Estimates, from a fitted model

# ML-estimated refractive index; ML-estimated fundamental gap [eV]; ML-estimated Debye temperature [K]
SrH2CClO3: 1.65 4.75 340
Cl21H8N5PdSi6: 1.61 2.82 190
Ce3ClO8Si2: 1.83 3.65 430
cesium beryllium hydride Cs2BeH4: 1.66 5.17 190
cadmium mercury iodide Cd2HgI4: 2.25 2.74 110
HgH3I5: 2.23 2.50 91
NaCr(TiO3)2 (space group C2/c): 2.20 2.15 600
strontium potassium fluoride SrKF3: 1.38 10.26 340